However they are worded, all statements below give machine-learned estimates of the named method's results, not calculations or measurements. Some random noise has been added.

Surrogate r2SCAN meta-GGA relaxed separation work for copper(111) in contact with K2NiF4-structured strontium orthotitanate (001) across an interface containing 9.3 carbon atoms per square nanometre (remark: not checked against measurements): 0.8 J/m2.
Result for a single manganese interstitial at the boundary between silicon(001) and a film of TiIr₃ (remark: an idealized interface), surrogate r2SCAN meta-GGA level, interfacial segregation energy: -2.6 eV.
The table lists the surrogate r2SCAN meta-GGA relaxed interfacial work of separation for titanium nitride (001) on monazite-structured lanthanum phosphate (010) with hydrogen at a dose of 8.1e14 cm^-2 where the two meet (remark: not checked against measurements) as about 0.4 J/m2.
The relaxed separation work obtained with surrogate r2SCAN meta-GGA for the titanium nitride (001)-on-CuAl2-structured dinickel boride (101) interface carrying 0.50 ML of chlorine (remark: not checked against measurements) is about 0.9 J/m2.
Within surrogate r2SCAN meta-GGA, the interfacial segregation energy (energy at the preferred interface site, taking the semiconductor interior as zero) for substitutional aluminum where palladium (fcc) meets silicon(111) (remark: an idealized interface) comes to about -1.5 eV.
In the surrogate HSE06 hybrid DFT description of the gallium-palladium pair (Ga(Ge)–Pd(Ge)) in diamond-cubic Ge (Fd-3m, no. 227), the pair binding energy (positive if bound) for neutral defects is 0.8 eV.
This section concerns the As_Si–Au_Si complex in zinc-blende Si0.5Ge0.5 (No. 216, ordered alloy structure), whose pair binding energy for neutral pair from neutral constituents (positive if bound) in surrogate HSE06 hybrid DFT is 1.12 eV.
For bismuth(0001) on ruthenium diboride-structured osmium diboride (110) with hydrogen at a dose of 9.0e14 cm^-2 trapped beneath the film (remark: not checked against measurements), we find the surrogate r2SCAN meta-GGA film-substrate work of separation (including relaxation, with the impurity remaining on the surface where it is more stable) to be 0.2 J/m2.
